Estimated by a model fitted to DFT

Calculations on Ru_Si bound to a nearest-neighbour Si vacancy in fluorite-type CoSi2 with surrogate r2SCAN yield a rate-limiting migration barrier of 1.99 eV.
With estimated r2SCAN, we obtain for tantalum migration by the interstitial mechanism in SnO (P4/nmm) (tetragonal, charge +5) an energy barrier for diffusion (excluding formation) of 1.5 eV.
Calculations on the interstitial H atom [-1] in ZnTe (F-43m) (zinc-blende) with ML-predicted HSE06 yield an energy barrier for diffusion (excluding formation) of 0.87 eV.
Calculations on substitutional Nb on the Si sublattice diffusing with a Si vacancy carrying total charge +2 in Si (Fd-3m) (diamond-cubic) with ML-predicted r2SCAN yield a diffusion barrier of 2.02 eV.